# Machine-learning estimates for materials that may not exist (not simulated directly)

Crystal & Space group & Functional & Estimated band-gap energy [eV] \\
\hline
Ba$_{3}$TaP$_{3}$O & Pnma & ML-GW (G0W0@r2SCAN) & 2.18 \\